Surrogate-model predictions

crystal, space group, system, theory, remark, result
bixbyite In2O3, Ia-3, C_O-S_O complex, ML-estimated HSE06, -, charge-neutral pair binding energy 0.86 eV
2H-WSe2, P63/mmc, nearest-neighbour pair of the C interstitial and the Cl_Se substitutional defect, ML-estimated HSE06, shallow levels aren't counted, (+1/0) level measured from the valence band maximum 0.85 eV
β-Ga2O3, -, nearest-neighbor pair of Se in place of one O atom and Fe in place of one Ga atom, ML-predicted HSE06, shallow levels aren't counted, transition level for 0/-1 relative to the VBM 3.66 eV
3C-SiC, -, defect pair of the Si vacancy and the vanadium interstitial, surrogate HSE, -, "complex binding energy (n-type limit, EF = Ec, energy released on pairing) 4.22 eV"
monoclinic HfO2, P21/c, 1NN complex of P occupying one O site with the Cu interstitial, ML-predicted HSE06, shallow levels aren't counted, 0/-2 thermodynamic level (from VBM) 5.07 eV
Si, Fd-3m, "vacancy-mediated niobium diffusion, diamond-cubic, on Si's site, paired with a vacancy of Si, charge +2", ML-predicted HSE06, -, long-range migration barrier 2.24 eV
"crystalline InGaZnO4, with Ga and Zn ordered in rows", -, nearest-neighbor pair of Sn on the In site and Be replacing a Ga atom, ML-predicted HSE06, -, complex binding energy with E_F at the conduction band's bottom 0.32 eV
rock-salt MgO, -, nearest-neighbor pair of a lithium atom at an interstitial site and arsenic at an oxygen site, surrogate HSE06, shallow levels aren't counted, transition level below conduction band (+4/+3) 5.88 eV
zinc-blende GaAs, -, As_Ga-La_Ga complex, estimated HSE06, -, Fermi-level-dependent binding energy at the valence band's top 0.2 eV
cubic ZnS, -, Al on Zn's site next to Re on Zn's site, estimated HSE06, -, binding energy (positive if they attract) (Fermi level at the valence band's top) -0.73 eV
"zircon, ZrSiO4", -, La_Zr substitutional defect as a nearest neighbour of Mn occupying one Zr site, ML-predicted HSE06, shallow levels aren't counted, thermodynamic -1/-2 level above the valence band 2.86 eV
diamond (C), -, S_C substitutional defect directly beside one Fe atom in an interstitial position, ML-predicted HSE06, -, neutral binding energy 2.54 eV
alpha-quartz SiO2, P3221, nearest-neighbour configuration of an interstitial Cu atom and one Li atom in an interstitial position, ML-estimated HSE06, -, binding energy (positive if they attract) (between neutral defects) 4.14 eV
sinoite (Si2N2O), -, Ba on Si's site next to S on O's site, estimated HSE06, -, reaction energy gain for Ba_Si(-1) + S_O(0) → Ba_Si–S_O(-1) 1.56 eV
wurtzite AlN, -, one Y atom in place of a host Al atom immediately neighbouring S on the N sublattice, ML-predicted HSE06, -, charge-neutral pair binding energy 0.17 eV
ZnSe, F-43m, "F migration by the interstitial mechanism, zinc-blende, charge +1", surrogate HSE06, -, diffusion barrier 1.52 eV
zinc-blende AlAs, -, Sn on interstitial sites [0], ML-HSE06, -, activation energy for migration 1.16 eV
monoclinic ZrO₂, -, native oxygen interstitial neighboring vanadium at an interstitial site, surrogate HSE, -, "binding energy of the complex (Fermi energy at mid-gap, positive means attraction) 1.65 eV"
zinc-blende InP, -, beryllium replacing an indium atom next to gallium in place of one phosphorus atom, estimated HSE06, shallow levels aren't counted, 0/-1 ionization level above the VBM 0.95 eV
alpha-Al2O3, -, Sc at a site normally held by Al paired with a single Hf atom replacing Al at nearest-neighbour distance, ML-predicted HSE06, shallow levels aren't counted, transition level above valence band (-1/-2) 7.87 eV
TaN, P-6m2, "Pt migration by the vacancy mechanism, WC-type, on N's site, paired with a vacancy of N", ML-estimated r2SCAN, -, diffusion barrier 4.93 eV
CuAu-type InGaAs2, -, "Al on the Ga site next to S on the As site, an ordered alloy", surrogate HSE06, -, binding energy (positive if they attract) (Al_Ga(0) + S_As(+1) → Al_Ga–S_As(+1)) 0.07 eV
hexagonal La2O3, -, diffusing Nb interstitials with charge +1, ML-estimated HSE06, -, energy barrier for diffusion (excluding formation) 1.5 eV
wurtzite GaN, P63mc, N at an interstitial site immediately neighbouring F at an interstitial site, ML-predicted HSE06, -, stabilization energy of the pair in F_i(-1) + N_i(-1) → F_i–N_i(-2) 0.16 eV
α-quartz GeO2, P3121, complex of As at a Ge site and substitutional P on the Ge sublattice, ML-HSE06, shallow levels aren't counted, +2/0 charge-state transition energy above the VBM 3.42 eV
rhombohedral LaAlO3, -, Re_Al-Fe_i complex, ML-predicted HSE06, -, energy released by the reaction Re_Al(+1) + Fe_i(+1) → Re_Al–Fe_i(+2) 0.29 eV
wurtzite ZnO, P63mc, nearest-neighbor pair of interstitial Na and La in place of one Zn atom, estimated HSE06, -, binding energy (positive if they attract) (La_Zn(+1) + Na_i(+1) → La_Zn–Na_i(+2)) -0.39 eV
zinc-blende SiGe, -, "Be on Ge's site next to Sn on Ge's site, an ordered alloy", estimated HSE06, -, pair binding energy for a Fermi level at mid-gap 0.04 eV
bulk 2H-MoS2, -, P on the S sublattice immediately neighbouring a single Se atom replacing S, surrogate HSE06, -, pair binding energy for a Fermi level at mid-gap -0.04 eV
fluorite CaF2, -, O_i defect adjacent to Li on the Ca sublattice, estimated HSE06, shallow levels aren't counted, location of ε(0/-1) above the valence band edge 2.16 eV
"Hf0.5Zr0.5O2 in hafnia's polar orthorhombic form, with Hf and Zr in alternate (001) planes", -, Sr_Zr substitutional defect as a nearest neighbour of B substituting for Hf, ML-HSE06, -, Fermi-level-dependent binding energy at mid-gap 0.57 eV